# Values estimated by a neural network for possibly hypothetical materials (not calculations)

When the dilute limit of Se doping in tetragonal tin (Sn) in #141 is calculated with ML-r2SCAN, the enthalpy of solution from the pure element is -0.20 eV.

We ran ML-HSE06 on trigonal Li₂₄Zr₁₅N₂₈ in #143 and found that its estimated E_g is 2.41 eV.

We ran ML-HSE06 on monoclinic manganese tetrathiomolybdate (MnMoS₄) in #12 and found that its estimated E_g is 0.00 eV.

When rhombohedral NaPa₃P₄ in #166 is calculated with ML-r2SCAN, the estimated E_g is 0.00 eV.

When the dilute limit of Ti doping in rhombohedral tellurium (Te) in #166 is calculated with ML-r2SCAN+rVV10, the enthalpy of solution from the pure element is -1.55 eV.

We ran ML-r2SCAN with HSE06 band edges on N incorporated on the O sublattice in monoclinic In₇GaO₁₂ in #15 (remark: further charges may be stable) and found that its (0/−1) acceptor level above the valence band is 1.82 eV.

We ran ML-r2SCAN+rVV10 on the As_Sn + Sn_As antisite pair in monoclinic Sr₃Sn₂As₄ in #15 (charge: 0) and found that its defect formation energy E_form of a closely spaced antisite pair is 1.82 eV.

We ran ML-r2SCAN+U and HSE06 on Sb(BF4)2 in C2/c and found that its clamped-ion dielectric permittivity ε(∞) is 2.16.

When amorphous Nb0.79Ge0.21O2.395 is calculated with ML-r2SCAN+rVV10 (remark: a learned potential made the glass), the ΔE_form is -2.63 eV atom⁻¹.

We ran ML-r2SCAN+rVV10 on the (1 1 0) orthorhombic YGaTe₃ surface in #40 and found that its surface energy is 0.36 J/m^2.

When tetragonal Sr₃Ta₂Ga₂HgO₁₂ in #82 is calculated with ML-r2SCAN (remark: without LO-TO splitting), the highest optical phonon frequency at Γ is 826 1/cm.

We ran ML-r2SCAN on tetragonal HfTa₂Ga₄ in #139 and found that its bulk modulus K is 156 GPa.

When the (01-18) surface of BaThSb2 in R-3m is calculated with ML-r2SCAN, the IP is 3.91 eV.

When the (1 1 0) orthorhombic CdZnO₂ surface in #26 (from the bulk band edges) is calculated with ML-r2SCAN, the IP is 5.81 eV.

We ran ML-r2SCAN on the (21-31) rhombohedral LiAu₃Ga₃ surface in #148 and found that its surface energy is 0.77 J/m^2.

When the (0001) rhombohedral W₂Sb₂O₁₁ surface in #155 (from the bulk band edges) is calculated with ML-r2SCAN, the IP is 9.73 eV.

When the platinum(001)/wolframite-type zinc tungstate (010) interface is calculated with ML-r2SCAN+rVV10 (remark: this method failed a lab check), the separation work is 0.91 J/m^2.

We ran ML-r2SCAN+rVV10 on the (2 0 1) orthorhombic SrCuPt surface in #62 and found that its electron work function is 2.97 eV.

We ran ML-r2SCAN+rVV10 on the 1T-TaS₂/1L molybdenum ditelluride contact and found that its W_ad (unrelaxed) is 0.34 J/m^2.

We ran ML-PBEsol on the (1 0 3) tetragonal Sr₅Si₂BrF surface in #140 and found that its electron work function is 2.19 eV.

When the (02-21) surface of Li3Ca2Bi in R-3m is calculated with ML-r2SCAN+rVV10, the electron work function is 2.94 eV.

When the (10-14) rhombohedral NiGe(YO₃)₂ surface in #148 is calculated with ML-r2SCAN, the IP is 6.04 eV.

When orthorhombic KLa₂AgS₄ in #63 (temp. 300 K) is calculated with ML-r2SCAN+rVV10, the isotopically pure κ_ph is 1.63 W/(m K).

We ran ML-r2SCAN+U on Zr3O4(PO4)3 in P-1 and found that its hole effective mass m_h* is 9.1 m0.

When the (1 0 0) tetragonal Ba₂PtZn₃Ga₄ surface in #115 is calculated with ML-PBEsol, the surface energy is 0.84 J/m^2.

We ran ML-HSE06+SOC on the In₀.₂₅Ga₀.₇₅As₀.₀₆₂₅Sb₀.₉₃₇₅–Al₀.₃₇₅Ga₀.₆₂₅As₀.₆₂₅Sb₀.₃₇₅ heterointerface on a (001) GaAs₀.₆₈₇₅Sb₀.₃₁₂₅ substrate (remark: this method failed a lab check) and found that its conduction band offset of Al₀.₃₇₅Ga₀.₆₂₅As₀.₆₂₅Sb₀.₃₇₅ with respect to In₀.₂₅Ga₀.₇₅As₀.₀₆₂₅Sb₀.₉₃₇₅ is 0.16 eV.

We ran ML-r2SCAN with HSE06's shift on amorphous Si₁₈.₆Y₁₃.₈Mg₄.₈O₆₂.₈ (remark: a learned potential made the glass; this method failed a lab check) and found that its estimated Tauc-plot optical bandgap is 6.33 eV.

When trigonal tantalum hemicarbide (01-11)/hexagonal beryllium oxide (10-10) is calculated with ML-r2SCAN+rVV10 with HSE06 band edges (remark: this method failed a lab check), the electron barrier height is 5.00 eV.

We ran ML-r2SCAN+rVV10 on amorphous Fe59Si29As12 oxide (remark: a learned potential made the glass) and found that its ΔE_form is -2.32 eV atom⁻¹.

When the In₀.₅Ga₀.₅As₀.₀₆₂₅Sb₀.₉₃₇₅–In₀.₃₁₂₅Al₀.₆₈₇₅Sb heterointerface on a (001) GaSb substrate is calculated with ML-HSE06+SOC (remark: this method failed a lab check), the valence band offset of In₀.₅Ga₀.₅As₀.₀₆₂₅Sb₀.₉₃₇₅ with respect to In₀.₃₁₂₅Al₀.₆₈₇₅Sb is 0.30 eV.

When monoclinic CaCdSe₂ in #10 is calculated with ML-r2SCAN, the bulk modulus K is 46.3 GPa.

We ran ML-r2SCAN0 on monoclinic SrPbGeO₅ in #15 and found that its estimated E_g is 4.03 eV.